Rough figures, taken from calculations and perturbed at random.

What does approximate DFT-HSE06 give for the migration barrier (along [0 0 1]) of migration of the C_{O}–V_{O} pair in rutile SnO2 (q = 0, unpaired electrons: 2) (remark: At the lowest form or the saddle a carrier is only weakly bound, and spreads over much of the supercell)? about 2.1 eV.
For reference, the approximate DFT-r2SCAN migration barrier (within the (0 0 1) plane) for germanium diffusing interstitially in bulk 2H-MoS2 (q = +2) (remark: r2SCAN's barrier changed by -0.16 eV from the smaller supercell to the larger, so it may not be converged in the cell's size) is 1.50 eV.
Estimated migration barrier (in all three dimensions) for silicon diffusing interstitially in GaSb (q = 0) (approximate DFT-r2SCAN): about 0.50 eV.
Estimated migration barrier (within the (0 0 1) plane) for tantalum diffusing interstitially in hexagonal BN (q = +2, unpaired electrons: 3) (approximate DFT-HSE06): 1.85 eV.
System: nitrogen diffusing interstitially in zircon-type HfSiO4 (q = -3); functional: approximate DFT-r2SCAN; migration barrier (along [0 1 0]): about 1.90 eV.
For Pd migration by the interstitial mechanism in ZrSiO4 (I41/amd, zircon-type, charge 0), the migration barrier (along [0 0 1]) expected from approximate DFT-r2SCAN is about 0.03 eV.
The value we adopt for the approximate DFT-HSE06 migration barrier (within the (0 0 1) plane) of Ge migration by the interstitial mechanism in ZnO (P63mc, wurtzite, charge +4) (remark: In r2SCAN a form with the displaced host atom further from the guest, or the host further rearranged, lies up to 0.5 eV below the lowest compact form) is about 1.74 eV.
Based on approximate DFT-r2SCAN, the migration barrier (in all three dimensions) for Sn migration by the interstitial mechanism in MgO (Fm-3m, rock-salt, charge +4) is estimated at about 3.2 eV.
Question: For silver diffusing interstitially in hexagonal BN (q = 0, unpaired electrons: 1), what is the migration barrier (within the (0 0 1) plane) in approximate DFT-HSE06? Answer: about 0.4 eV.
The short answer is that the approximate DFT-r2SCAN migration barrier (along [0 1 0]) for silicon diffusing interstitially in θ-Al2O3 (q = 0) is 0.5 eV.
